K₄LiAlO₄ [No. 9]
functional: ML-r²SCAN
estimated band gap with spin-orbit coupling: 3.5 eV

GaAsSe₃S [No. 1]
functional: ML-r2SCAN+rVV10 and r2SCAN
largest clamped film e31f: 0.19 C/m²